The numbers that follow are not calculations or measurements: all are machine-learned estimates of what the specified method would give. Some random noise has been added.

With ML-DFT-HSE06, the binding energy for the first-neighbour pair formed by the Cl adatom and Bi at a site normally held by Se in MoSe2 monolayer (remark: all defects neutral) is about 1.1 eV.
Note that the ML-DFT-HSE06 pair binding energy (neutral pair from neutral constituents, > 0 is attractive) for the chromium-lanthanum pair (Crᵢ–La(W)) in 2H-tungsten(IV) sulfide (P6₃/mmc, hexagonal) is about 1.7 eV.
The entry for a vacancy of Ga next to interstitial Pd in zinc-blende GaP (F-43m) records the ML-DFT-HSE06 association energy (neutral defects, energy released on pairing) as 4.8 eV.
The ML-DFT-HSE06 functional places the binding energy (positive if they attract) (between neutral defects) for Sb substituting for B adjacent to a missing As atom in zinc-blende boron monoarsenide at about 4.6 eV.
The table lists the ML-DFT-HSE06 binding energy (positive if they attract) (between neutral defects) for a selenium substitutional on oxygen next to a magnesium substitutional on lanthanum in rhombohedral lanthanum aluminate (R-3c) as about 1.8 eV.
Here the association energy (positive if bound) for neutral defects for interstitial Nb next to interstitial Ni in zinc-blende GaP (F-43m) is given by ML-DFT-HSE06 as 1.2 eV.
ML-DFT-HSE06 | interstitial Ni next to interstitial Ni in theta-Al2O3 (C2/m) | binding energy (positive if they attract) (between neutral defects) | 1.21 eV
